Estimated by a model fitted to DFT

According to ML-r2SCAN+rVV10, fcc Pt(111) grown on trigonal IrGe4(10-10) has a work of interfacial separation of 3.35 J m⁻².
According to ML-r2SCAN+rVV10, cubic ScPd3(111) grown on hexagonal LaZn5(0001) has a work of interfacial separation of 3.4 J m⁻².
According to ML-r2SCAN+rVV10, hexagonal PtSn(10-11) grown on tetragonal La2O2Te(103) (remark: this method failed a lab check: work of separation) has a work of interfacial separation of 1.25 J m⁻².
At the ML-r2SCAN+rVV10 level, cubic LuS(100) grown on bcc Ta(110) shows a work of interfacial separation of 2.49 J m⁻².
At the ML-r2SCAN+rVV10 level, tetragonal Hf3Ge2(111) grown on trigonal La2O2S(01-11) (remark: this method failed a lab check: work of separation) shows a work of interfacial separation of 1.51 J m⁻².
At the ML-r2SCAN+rVV10 level, Pbcn Rh2S3(100) on I-43m Ca4Al6O13(100) shows a work of interfacial separation of 0.78 J m⁻².
At the ML-r2SCAN+rVV10 level, hexagonal WC(10-10) grown on cubic Ge(111) (remark: this method failed a lab check: work of separation) shows a work of interfacial separation of 2.51 J m⁻².
At the ML-r2SCAN+rVV10 level, Im-3m W(111) on Fm-3m Co2MnAl(111) shows a work of interfacial separation of 5.74 J m⁻².
At the ML-r2SCAN+rVV10 level, orthorhombic Mo2C(111) grown on hexagonal GaN(10-10) (remark: this method failed a lab check: work of separation) shows a work of interfacial separation of 2.7 J m⁻².
According to ML-r2SCAN+rVV10, Im-3m Na(110) on Pm-3m FeRh(111) has a work of interfacial separation of 1.6 J m⁻².
At the ML-r2SCAN+rVV10 level, hexagonal Hf(0001) grown on sulvanite-type Cu3VSe4(110) (remark: this method failed a lab check: work of separation) shows a work of interfacial separation of 2.18 J m⁻².
At the ML-r2SCAN+rVV10 level, fcc Al(100) grown on L21 Co2FeAl(111) shows a work of interfacial separation of 4.21 J m⁻².